# ML estimates for materials that may not exist (not simulated directly)

We ran ML-r2SCAN on Sc6Ru2Zn (Immm) and found that its highest spin moment in any atom-centred sphere is 0.13 Bohr magnetons.

When Ba2NiZn4 (I4/mmm) is calculated with ML-r2SCAN, the highest spin moment in any atom-centred sphere is 0.23 Bohr magnetons.